Machine-learning estimates for possibly hypothetical materials.

Mg5Ga2 contact on CdSe(000-1) | ML-r²SCAN | interfacial energy σ: -0.82 J/m²